A fitted model's guesses for possibly hypothetical materials:

ML-r2SCAN+rVV10 run on ZrTh7Na2K14Cl48 (P21, monoclinic) finished: electron band mass = 48 m_e
ML-r2SCAN meta-GGA run on RbHgAlF6 (F-43m) finished: electron band mass = 0.7 m_e
ML-r2SCAN meta-GGA run on AlLaSiO (P63mc, hexagonal) finished: electron band mass = 0.4 m_e
ML-r2SCAN meta-GGA run on Na3AsS3 (P213, cubic) finished: electron band mass = 5 m_e
ML-r2SCAN+rVV10 run on SnSiS3 (P1, triclinic) finished: electron band mass = 0.8 m_e
ML-r2SCAN+U run on Li17Al3Co5O20 (Pc) finished: electron band mass = 20 m_e
ML-r2SCAN+rVV10 run on HgScPu2Rb3S11 (C2/m, monoclinic) finished: electron band mass = 13 m_e
ML-r2SCAN meta-GGA run on ZnCdSiSe4 (I-4, tetragonal) finished: electron band mass = 0.21 m_e
ML-r2SCAN+rVV10 run on ordered YOI0.25Br0.75 (P4mm, tetragonal) finished: electron band mass = 1.1 m_e
ML-r2SCAN meta-GGA run on Zr2La2O7 (Cmc21, orthorhombic) finished: electron band mass = 1.8 m_e
ML-r2SCAN meta-GGA run on CaSr2TeO6 (Pmmn, orthorhombic) finished: electron band mass = 0.5 m_e
ML-r2SCAN+rVV10 run on BeRb2Te2 (Ibam, orthorhombic) finished: electron band mass = 0.7 m_e
ML-r2SCAN meta-GGA run on Nb4Ag2O11 (R-3c, rhombohedral) finished: electron band mass = 1.5 m_e
ML-r2SCAN+U run on TlNa2KF6 (R3, rhombohedral) finished: electron band mass = 0.9 m_e
ML-r2SCAN meta-GGA run on TaAlO4 (C2/m, monoclinic) finished: electron band mass = 1.5 m_e
ML-r2SCAN meta-GGA run on BaAl2HfO6 (P-1) finished: electron band mass = 0.5 m_e
ML-r2SCAN+U run on Ni4O(PO4)2 (P-1) finished: electron band mass = 17 m_e
ML-r2SCAN meta-GGA run on CdTh(PO4)2 (P-1) finished: electron band mass = 0.7 m_e
ML-r2SCAN meta-GGA run on TaBaO2N (P4/mmm, tetragonal) finished: electron band mass = 0.3 m_e
ML-r2SCAN meta-GGA run on TiAlLa3Te7 (P63, hexagonal) finished: electron band mass = 1.8 m_e
ML-r2SCAN+rVV10 run on C22H24N4O4Sn (P-1) finished: electron band mass = 8 m_e
ML-r2SCAN meta-GGA run on V2TlCs3O7 (C2/m, monoclinic) finished: electron band mass = 5 m_e
ML-r2SCAN meta-GGA run on LuYGaSbO7 (P-1) finished: electron band mass = 0.4 m_e
ML-r2SCAN+U run on La2TiMnO6 (R-3) finished: electron band mass = 4 m_e
ML-r2SCAN+rVV10 run on InYSe3 (P21/m, monoclinic) finished: electron band mass = 0.5 m_e
ML-r2SCAN meta-GGA run on Ca2Zn2As3 (C2/m) finished: electron band mass = 0.3 m_e
ML-r2SCAN meta-GGA run on ZnCuO2 (Cm, monoclinic) finished: electron band mass = 1.6 m_e
ML-r2SCAN+rVV10 run on KCa2AcS4 (Pbcn) finished: electron band mass = 0.6 m_e
ML-r2SCAN+rVV10 run on ordered Ag2Sn0.875Ge0.125Te2 (P-3, trigonal) finished: electron band mass = 0.3 m_e
ML-r2SCAN meta-GGA run on HgBe2Se3 (Cc) finished: electron band mass = 0.23 m_e
ML-r2SCAN+rVV10 run on C20H20S4Cd (I-4, tetragonal) finished: electron band mass = 4 m_e
ML-r2SCAN meta-GGA run on Be3Mg7Se2O8 (P3m1, trigonal) finished: electron band mass = 0.4 m_e